Mo2NdTlO8 in P4/nnc / ML-HSE (remark: 4f levels left out) / predicted least direct gap with spin-orbit coupling: 4.58 eV
ScGa3Te8Pb2 in Pnma / ML-r²SCAN+rVV10 / predicted least direct gap with spin-orbit coupling: 0.91 eV
Ga3LiO4At2 in Amm2 / ML-r²SCAN / predicted least direct gap with spin-orbit coupling: 0.82 eV
BNb7O19 in P-6c2 / ML-HSE / predicted least direct gap with spin-orbit coupling: 3.74 eV
VScGe2O8 in P21/c / ML-r²SCAN+rVV10 / predicted least direct gap with spin-orbit coupling: 1.57 eV
TaPNF7 in P21/c / ML-r²SCAN+rVV10 / predicted least direct gap with spin-orbit coupling: 5.51 eV
KUO2(BO3) in C2 / ML-HSE / predicted least direct gap with spin-orbit coupling: 3.81 eV
Ba2OBrF in Cmme / ML-r²SCAN+rVV10 / predicted least direct gap with spin-orbit coupling: 3.45 eV
ThCuRbSe3 in Cmcm / ML-HSE / predicted least direct gap with spin-orbit coupling: 2.61 eV
C11H16Br2ZnN4 in C2/m / ML-HSE / predicted least direct gap with spin-orbit coupling: 4.21 eV
K3Y2ScSe6 in C2/m / ML-r²SCAN+rVV10 / predicted least direct gap with spin-orbit coupling: 2.56 eV
TaMgSbO6 in P-31c / ML-HSE / predicted least direct gap with spin-orbit coupling: 4.85 eV
ThLi2Rb2S4 in C2/m / ML-r²SCAN+rVV10 / predicted least direct gap with spin-orbit coupling: 2.98 eV
CaNaAt3 in R3c / ML-HSE / predicted least direct gap with spin-orbit coupling: 2.88 eV
KCePo2 in R-3m / ML-r²SCAN+rVV10 / predicted least direct gap with spin-orbit coupling: 0.67 eV
Ga2S2IBr in Cm / ML-r²SCAN+rVV10 / predicted least direct gap with spin-orbit coupling: 1.80 eV